Predictions of a model fitted to DFT

Calculations on Zr5Al2Sn(001) surface in I4/mcm, tetragonal with ML-DFT-r2SCAN yield a vacuum work function of 4.0 eV.

With ML-DFT-PBEsol, we obtain for Sc3N2(01-15) surface in R-3m, rhombohedral an E_surf of 1.4 J/m^2.

Calculations on the interface of HgxMg1−xS (x = 0.25) with Zn0.4375Mg0.5625S0.5625Te0.4375, pseudomorphic on ZnSe(001) with ML-HSE06 + SOC (remark: this method failed a lab check) yield a ΔE_c (Zn0.4375Mg0.5625S0.5625Te0.4375 relative to Hg0.25Mg0.75S) of 0.9 eV.

With ML-DFT-r2SCAN, we obtain for CuWTaO6 in P42nm, tetragonal an effective mass of holes of 6 m_0.